Formula  Space group  System  Theory  Result
monoclinic Pt₆Sb₆Y₂Zr₃  P2₁  -  ML-r2SCAN meta-GGA  mean lattice thermal conductivity with one isotope of each element at 300 K by the Boltzmann equation in r2SCAN 3.9 W/(m K)
rhombohedral Ca₂Li₆O₆Pb  R3̄  temperature: 300 K  ML-r2SCAN meta-GGA  isotopically pure lattice thermal conductivity 2.89 W/(m K)